All values below are estimates from a machine-learned model of what the named method would give, not calculations or measurements. Some random noise has been added.

Surrogate HSE | Ag on Si's site next to Zr on Si's site in diamond cubic Si (Fd-3m) | binding energy (positive if bound) for neutral pair from neutral constituents | 1.7 eV
The value we adopt for the surrogate HSE binding energy (positive if they attract) (between neutral defects) of the W–Ga complex (W_i–Ga_Ge) in zinc-blende Si0.5Ge0.5 (No. 216, an ordered alloy) is 1.24 eV.
Evaluating the binding energy of the complex (positive = bound) for neutral defects for a B-for-Si substitution complexed with a Hf interstitial defect (B_Si–Hfᵢ) in zinc-blende SiGe (long-range-ordered alloy) with surrogate HSE gives 1.6 eV.
[surrogate HSE] The Eb (neutral defects, isolated defects minus complex) for Ru incorporated on the Si sublattice adjacent to Sc incorporated on the Si sublattice in zincblende Si0.5Ge0.5 (F-43m, alloy in an ordered configuration) is about 0.2 eV.
The binding energy (positive if they attract) (between neutral defects) obtained with surrogate HSE for substitutional Zn adjacent to the Ti interstitial in diamond-cubic Ge is 1.99 eV.
Modelling the Pt-Se pair (PtGe–SeGe) in diamond-cubic Ge (Fd-3m, no. 227) with surrogate HSE, one finds that the pairing energy for neutral defects (positive means attraction) is 1.55 eV.
The surrogate HSE prediction for the Eb (neutral pair from neutral constituents, > 0 is attractive) of H on Ge's site next to In on Ge's site in diamond-cubic Ge (Fd-3m) is 1.0 eV.
We consider a pair made of the Au interstitial and the Cl interstitial (Au_i–Cl_i) in diamond cubic silicon, for which the surrogate HSE binding energy (positive if they attract) (between neutral defects) is 1.2 eV.
For the interstitial trapping energy (energy before capture minus energy after, neutral charge states throughout) for the Nb_i defect added to the vacancy-centred TeV cluster in diamond-cubic Ge, the surrogate HSE value is 2.52 eV.
[surrogate HSE] The association energy for neutral pair from neutral constituents (isolated defects minus complex) for the Cu_i-As_Ge complex in diamond-cubic germanium (Fd-3m, #227) is about 0.3 eV.
Result for the Ti–Sc complex (Ti_Si–Sc_i) in diamond cubic Si (Fd-3m, no. 227), surrogate HSE level, complex binding energy (neutral defects, energy released on pairing): 1.06 eV.
[surrogate HSE] The binding energy (positive if bound) for neutral pair from neutral constituents for Y$_\text{Ge}$-Sb$_\text{Ge}$ in zinc-blende Si$_{0.5}$Ge$_{0.5}$ (ordered mixed crystal) is about 1.42 eV.
The value we adopt for the surrogate HSE Eb (energy released on pairing) for neutral defects of the Pd interstitial adjacent to a substitutional vanadium atom in diamond cubic Si (Fd-3m, #227) is 1.7 eV.
In the surrogate HSE description of interstitial Co next to interstitial Sc in zinc-blende SiGe (F-43m, an ordered alloy), the binding energy (positive if they attract) (between neutral defects) is 1.5 eV.
In the surrogate HSE description of the GeN2V cluster in elemental silicon-I, the total binding energy (neutral cluster relative to all its separate neutral parts, positive if bound) is 5.5 eV.
Note that the surrogate HSE interstitial detachment energy (cost of moving the added interstitial far from the cluster, all species neutral) for the N2V complex in diamond cubic Si (Fd-3m) with Pd at an interstitial site attached is about 2.7 eV.
The surrogate HSE value of the binding energy of the added interstitial for a vacancy whose nearest neighbours include one P in diamond-cubic Ge (Fd-3m) after capturing Ta at an interstitial site (remark: all defects neutral) is about 3.4 eV.
Based on surrogate HSE, the E<sub>bind</sub> (neutral pair from neutral constituents, > 0 is attractive) for P on Ge's site next to Sb on Ge's site in zinc-blende SiGe (F-43m, an ordered alloy) is estimated at about 1.07 eV.
